Rough figures, taken from calculations and perturbed at random.

Using approximate HSE06 hybrid DFT, we find that the E$_b$ (energy released on pairing) for (O$_\text{N}$–V$_\text{N}$)$^{-3}$ from O$_\text{N}^{-1}$ + V$_\text{N}^{-2}$ for O on N's site next to a vacancy of N in beta-Si3N4 (P63/m) (remark: the host may rearrange around O_N–v_N(-3); the host may rearrange around O_N(-1)) is 1.2 eV.
Based on approximate r2SCAN meta-GGA, the energy at the Si site in bulk Si$_{0.5}$Ge$_{0.5}$ relative to the main interface site for As_Ge or As_Si at the Si$_{0.5}$Ge$_{0.5}$/Si(111) interface (1.95×10¹⁴ per cm²) (remark: the alloy is an ordered stand-in) is estimated at 0.12 eV.
The predicted band offset VBM(In$_{0.25}$Ga$_{0.75}$N) − VBM(GaN) for the junction between the In$_{0.25}$Ga$_{0.75}$N layer and the underlying (0001)-oriented GaN, using approximate HSE06 hybrid DFT, is about 0.23 eV.
The approximate HSE06 hybrid DFT data give the barrier to migration in the [0 0 1] direction for interstitial Cu diffusion in polar orthorhombic HfO$_2$ (Pca2$_1$, +2 charge state, unpaired electrons: 1) as 1.86 eV.
The short answer is that the approximate r2SCAN with HSE06 band edges Schottky barrier height for holes for the NbNi$_3$–Ge(110) interface (remark: this method failed its lab check) is 0.66 eV.
For a system consisting of the O-on-N substitutional defect at the interface of In$_{0.25}$Ga$_{0.75}$N on (0001)-oriented GaN (0.95×10¹⁴ per cm²), the approximate r2SCAN meta-GGA segregation energy from bulk GaN is -0.52 eV.
Modelling the (Be$_\text{C}$–N$_\text{C}$) defect complex in cubic C (Fd-3m) with approximate HSE06 hybrid DFT, one finds that the (+1/0) thermodynamic transition level above the valence band edge is 0.3 eV.
The predicted (+2/-1) thermodynamic transition level above the valence band edge for N on O's site in monoclinic HfO2 (P21/c), using approximate PBE0, is 2.18 eV.
This section concerns ZrS2 on Mo0.5W0.5Se2, whose band offset CBM(ZrS$_2$) − CBM(Mo$_{0.5}$W$_{0.5}$Se$_2$) in approximate r2SCAN+rVV10 with HSE06 band edges is about -1.4 eV.
As for the (Ge$_\text{Y}$–N$_\text{O}$) defect complex in cubic Y$_2$O$_3$ (Ia-3), the E$_{rel}$ (lowest found at r = 4.51 Å, q = 0, zero at the nearest pair) with approximate r2SCAN meta-GGA comes out at about 1.07 eV.
